Surrogate-model predictions

Formula  Symmetry  Case  Theory  Result
InGaZnO4 (IGZO)  P2/m, #10  defect pair of a Na-for-In substitution and an Y-for-Zn substitution (Na_{In}–Y_{Zn}), chemically ordered alloy  estimated HSE  binding energy of the complex for neutral defects (positive = bound) 2.87 eV
sapphire (aluminum oxide)  -  defect pair of a Sn-for-Al substitution and a Zn-for-Al substitution (Sn_{Al}–Zn_{Al})  ML-HSE  binding energy of the complex for Sn_{Al}⁺ + Zn_{Al}⁰ ⇌ (Sn_{Al}-Zn_{Al})⁺ (positive = bound) 0.11 eV
HfZrO4  Pc  Sb on Hf's site next to Se on O's site, an ordered alloy  estimated HSE  binding energy of the complex for Sb_{Hf}⁺ + Se_{O}²⁺ ⇌ (Sb_{Hf}-Se_{O})³⁺ (positive = bound) -0.02 eV
α-stannous oxide  P4/nmm, #129  defect pair of a Cu-for-Sn substitution and a La-for-Sn substitution (Cu_{Sn}–La_{Sn})  ML-estimated HSE  binding energy of the complex for p-type limit, EF = Ev (positive = bound) 0.26 eV
4H-silicon carbide  -  defect pair of an Ag-for-C substitution and an As-for-Si substitution (Ag_{C}–As_{Si})  ML-HSE  binding energy of the complex for p-type limit, EF = Ev (positive = bound) -0.26 eV
diamond cubic silicon  Fd-3m, #227  defect pair of a Cr interstitial and a F interstitial (Cr_{i}–F_{i})  ML-predicted HSE  binding energy of the complex for Cr_{i}⁺ + F_{i}⁻ ⇌ (Cr_{i}-F_{i})⁰ (positive = bound) 1.06 eV
anatase (titania)  -  defect pair of a Mo-for-Ti substitution and a missing O atom (Mo_{Ti}–v_{O})  estimated HSE  binding energy of the complex for Mo_{Ti}²⁺ + v_{O}²⁺ ⇌ (Mo_{Ti}-v_{O})⁴⁺ (positive = bound) -0.33 eV
monoclinic hafnia  -  defect pair of a P-for-Hf substitution and an Y-for-Hf substitution (P_{Hf}–Y_{Hf})  ML-estimated HSE  binding energy of the complex for n-type limit, EF = Ec (positive = bound) -0.35 eV
cubic indium(III) phosphide  F-43m, #216  defect pair of a Ga-for-P substitution and a Si-for-In substitution (Ga_{P}–Si_{In})  ML-predicted HSE  binding energy of the complex for p-type limit, EF = Ev (positive = bound) 0.01 eV
rhombohedral LaAlO3  R-3c  Hf on La's site next to Sn on La's site  estimated HSE  binding energy of the complex for Hf_{La}⁺ + Sn_{La}⁻ ⇌ (Hf_{La}-Sn_{La})⁰ (positive = bound) 0.32 eV
wurtzite GaN  P63mc  B on Ga's site next to La on Ga's site  ML-predicted HSE  binding energy of the complex for neutral defects (positive = bound) 0.57 eV
2H-molybdenum disulphide  P6_3/mmc, #194  defect pair of a H interstitial and an O interstitial (H_{i}–O_{i})  ML-estimated HSE  binding energy of the complex for neutral defects (positive = bound) 0.31 eV